{"formula": "Ag4HfO4(20-1) surface", "sg": "C2/m", "xc": "ML-r2SCAN meta-GGA", "E_surf [J m-2]": 0.63}
{"formula": "SeF4", "sg": "Fdd2", "case": "(301) surface", "xc": "ML-r²SCAN+rVV10", "E_surf [J m-2]": 0.18}
{"formula": "Fr2S(0001) surface", "sg": "P-3m1", "xc": "ML-r²SCAN+rVV10", "E_surf [J m-2]": 0.14}
{"formula": "Y6In3SbPd8Au12", "sg": "Fddd", "case": "(011) surface", "xc": "ML-r2SCAN meta-GGA", "E_surf [J m-2]": 1.04}
{"formula": "RbBaVSe4(013) surface", "sg": "Pnma", "xc": "ML-r2SCAN meta-GGA", "E_surf [J m-2]": 0.26}
{"formula": "KVTeO6(001) surface", "sg": "Imma", "xc": "ML-r2SCAN meta-GGA", "E_surf [J m-2]": 0.90}
{"formula": "Ba4Pt3CuAlSi3(01-15) surface", "sg": "R3", "xc": "ML-DFT (PBEsol)", "E_surf [J m-2]": 0.84}
{"formula": "KBe4P3(102) surface", "sg": "P42/nmc", "xc": "ML-r²SCAN+rVV10", "E_surf [J m-2]": 0.63}
{"formula": "NiY2Ta2O9(100) surface", "sg": "Cc", "xc": "ML-r2SCAN meta-GGA", "E_surf [J m-2]": 1.34}
{"formula": "Zn3Rh2Se3(10-11) surface", "sg": "R-3", "xc": "ML-r²SCAN+rVV10", "E_surf [J m-2]": 0.70}
{"formula": "Ca2AsGaGe(110) surface", "sg": "Pmc21", "xc": "ML-r2SCAN meta-GGA", "E_surf [J m-2]": 0.75}
{"formula": "FePO4·H2O(010) surface", "sg": "C2/c", "xc": "ML-r2SCAN meta-GGA", "E_surf [J m-2]": 0.59}